Machine-learning estimates for materials that may not exist (not first-principles results)

Calculations on Pd13GeN14 (R-3) with ML-r²SCAN yield a predicted E_gap of 0.0 eV.
With ML-HSE06, we obtain for amorphous Si58Mg42 oxynitride with 18% N (remark: a learned potential made the glass) a predicted bandgap energy with band tails included of 4.5 eV.
With ML-r²SCAN and r²SCAN+rVV10, we obtain for NH4Bi(CO3)(OH)2 (P61) an optical permittivity ε_opt of 3.2.
Calculations on V4S5 (C2/m) with ML-HSE06 yield a predicted E_gap of 0.8 eV.
With ML-RPBE, we obtain for the Pd2ZnAl(110) surface (Fm-3m) a DFT-RPBE adsorption energy E_ads of H of -0.1 eV.
Calculations on S0.41Te0.24Se0.18Hf0.17 glass with ML-r²SCAN+rVV10 (remark: a learned potential made the glass) yield a gravimetric density of 5.3 g/cm3.
With ML-r²SCAN, we obtain for Hf3Se2S2 (C2/m) a shear modulus of 46 GPa.
Calculations on CaNi7Pt56 (Fm-3m) with ML-r²SCAN yield a heat of formation of -0.1 eV per atom.